All results below come from a machine-learned surrogate that estimates what the named method would give; none is a calculation or measurement. Some random noise has been added.

In the case of P substituting for Si at the junction of WB and Si(001) (remark: an idealized interface), the interface segregation energy (lowest-energy interface site minus semiconductor bulk site) from ML-estimated r2SCAN is -0.9 eV.
The entry for the Ru_i defect at the plane of contact between amorphous Dy2O3 and SiGe(001) (remark: an idealized interface; a learned potential made the glass) records the ML-estimated r2SCAN segregation energy (final minus initial energy as the dopant leaves the semiconductor interior for the best interface site) as -0.3 eV.
Checked the ML-estimated r2SCAN segregation energy (dopant energy at the best interface site minus that inside the semiconductor) for one Pt atom in an interstitial position at the boundary between Ge(111) and a film of PdGe (remark: an idealized interface) and got about -1.73 eV.
In ML-estimated r2SCAN, the interfacial segregation energy (energy at the preferred interface site, taking the semiconductor interior as zero) associated with substitutional Ge on the Si site at an interface site in the Hf2Au/Si(110) stack (remark: an idealized interface) is 0.24 eV.
ML-estimated r2SCAN segregation energy (final minus initial energy as the dopant leaves the semiconductor interior for the best interface site) for an interface between LaSi2 and SiGe(001) containing the F interstitial (remark: an idealized interface): about -1.6 eV.
